## Sr2GeSi (C2/m)
ML-r2SCAN results
C66: 33 GPa

## ScTe5 (C2/m)
ML-r2SCAN+rVV10 results
C66: 13 GPa

## ScSiBi (P4/nmm)
ML-r2SCAN results
C66: 62 GPa

## tetragonal Ag$_3$NbO$_4$ (No. 139)
ML-r2SCAN results
C66: 32 GPa

## Zr8Zn2C (C2/m)
ML-r2SCAN results
C66: 44 GPa

## tetragonal V$_6$Zn$_2$C (No. 139)
ML-r2SCAN results
C66: 98 GPa

## orthorhombic Zn$_3$Hf (No. 25)
ML-r2SCAN results
C66: 53 GPa

## triclinic C$_{40}$H$_{24}$F$_4$As$_2$O$_8$Rh$_2$ (No. 2)
ML-r2SCAN+rVV10 results
C66: 5 GPa

## triclinic W$_4$H$_4$CuON$_2$Al (No. 2)
ML-r2SCAN+rVV10 results
C66: 91 GPa

## monoclinic SnGeTe$_4$ (No. 10)
ML-r2SCAN+rVV10 results
C66: 16 GPa

## Ag2MgAs2S6 (C2/c)
ML-r2SCAN+rVV10 results
C66: 30 GPa

## monoclinic ZrTi$_2$O$_6$ (No. 15)
ML-r2SCAN results
C66: 59 GPa